Compound & Symmetry & Method & Result \\
\hline
La$_3$MgGaS$_7$ & P6$_3$ & ML-r2SCAN & electron DOS effective mass 2.4 m_e \\
Sn$_3$Mn$_2$F$_8$ & C2/m & ML-r2SCAN & band gap pressure coefficient -104 meV/GPa \\
C$_6$H$_{15}$AgCl$_6$N$_3$P & P$\bar{1}$ & ML-r2SCAN+rVV10 & estimated logarithmic volume derivative of the minimum direct bandgap 0.7 eV \\
GaGeTe(0001) (R$\bar{3}$m) with a PbZrO$_3$(100) (Pbam) overlayer & - & ML-r2SCAN+rVV10 & shortest film–substrate distance 3.2 Å \\
SbIn$_2$Te$_4$ & I4/m & ML-r2SCAN+rVV10 & electron effective mass m$_e$* along the c direction 0.6 m_e \\
Sr3C4Te & Immm & ML-r2SCAN shifted to the HSE06 gap & Δn at 589 nm 0.5 \\
Sr$_2$AgIn$_6$ & P$\bar{3}$m1 & ML-r2SCAN & density ρ 6.7 g/cc \\
Mn$_2$YSbO$_6$ & P2$_1$/c & ML-r2SCAN+U & phonon free energy at 50 K 62 meV per atom \\